Compound	Space group	Functional	Elastic shear modulus [GPa]
Si15C17	Pm	ML-r2SCAN	197